A machine-learned model estimated all of the following values to approximate the stated functional; they are not calculations or measurements. Some random noise has been added.

The short answer is that the estimated HSE06 binding energy (positive if they attract) (between neutral defects) for the Ni(Ge)-Naᵢ complex in zinc-blende SiGe (an ordered alloy) is 1.4 eV.
The predicted impurity-modified work of separation for Cu(111) on Si-terminated W<sub>5</sub>Si<sub>3</sub>(110) with H at 12.0 atoms per nm² trapped beneath the film (remark: this method has passed no lab check, and failed one on pairs that react), using estimated r²SCAN+rVV10, is 1.2 J m-2.
The table lists the estimated HSE06 binding energy (positive if they attract) (between neutral defects) for a complex of a substitutional Fe impurity at the Sn site and a substitutional H impurity at the O site (Fe_Sn–H_O) in α-tin monoxide as 0.7 eV.
Using estimated HSE06, we find that the total association energy (energy released when the vacancy and all dopants come together, all species neutral) for a dopant-vacancy complex of composition Mg2AlV in Si-I is 5.0 eV.
The entry for an interface holding 0.60 ML of O between Al<sub>3</sub>Sc(111) and TiSi(001) (remark: this method has passed no lab check, and failed one on pairs that react) records the estimated r²SCAN+rVV10 relaxed separation work as 1.1 J m-2.
Based on estimated HSE06, the capture energy (drop in energy on adding one neutral interstitial to the neutral cluster) for the Zr interstitial added to the C4V cluster in Si (elemental silicon) is estimated at 5.3 eV.
Q: What is the estimated r²SCAN+rVV10 relaxed work of separation (cost per unit area of detaching the film, with the impurity on the more favourable face) for Pt(001) on α-cristobalite-structured SiO<sub>2</sub>(101) with F at a coverage of 1.17 ML trapped beneath the film (remark: this method failed a lab check: a work of adhesion's change between two substrates)? A: about 0.7 J m-2.
The estimated HSE06 data give the stepwise interstitial binding energy for the defect in diamond cubic Si (Fd-3m) made by adding a single Cu interstitial to the ZnV cluster (remark: all defects neutral) as about 3.0 eV.
With the estimated HSE06 functional, the E_b (energy released on pairing) for neutral pair from neutral constituents for the (B_i–Nb_i) defect complex in zircon (ZrSiO4) works out to 1.41 eV.
The relaxed work of adhesion obtained with estimated r²SCAN+rVV10 for Os(0001) on β-gallia-structured Ga<sub>2</sub>O<sub>3</sub>(100) with O at 0.12 monolayer coverage where the two meet (remark: this method failed a lab check: a work of adhesion's change between two substrates) is 0.83 J m-2.
The estimated r2SCAN number for the bulk-to-interface transfer energy (dopant energy at the best interface site minus that in the semiconductor) of one Cu atom in an interstitial position placed at the a-SnO<sub>2</sub>-on-Si(100) interface (remark: an idealized interface; a learned potential made the glass) is -0.6 eV.
For the Ta(110)/BeO(11-20) stack with 6.6 atoms/nm² of S between the layers (remark: not checked against measurements), we find the estimated r2SCAN relaxed adhesion energy (work per area to split the interface, minimized over which surface keeps the impurity) to be 0.2 J m-2.
Method: estimated r2SCAN; property: separation energy per unit area (after relaxation, impurity kept on the side that minimizes the energy); structure: an interface holding an amount of N equivalent to 1 ML between Tl(0001) and B-terminated TaB<sub>2</sub>(0001) (remark: not checked against measurements); value: about 0.77 J m-2.
The short answer is that the estimated HSE06 full dissociation energy (cost of separating the cluster into a vacancy and individual dopants, all neutral) for a complex of one vacancy and one Ga and one N on adjoining lattice sites in diamond cubic Si (Fd-3m) is 3.6 eV.
